Machine-learning estimates, not calculations

Task: estimate the ML-estimated HSE06 result for interstitial H next to interstitial Li in zinc-blende GaAs.
Answer: neutral-state association energy 1.69 eV

Task: estimate the surrogate r2SCAN result for Sn_C bound to a nearest-neighbour C vacancy [+1] in SiC (3C).
Answer: migration barrier 5.65 eV

Task: estimate the ML-estimated HSE06 result for a Cr_i interstitial beside a Sb atom occupying a Si site in Si2N2O (Cmc21).
Answer: neutral-state association energy 2.05 eV

Q: What does estimated HSE06 give for a complex of a Cu_Zr substitution and a C atom at an interstitial site in Hf0.5Zr0.5O2 in hafnia's polar orthorhombic form, with Hf and Zr in alternate (001) planes?
A: The charge-neutral pair binding energy is 6.27 eV.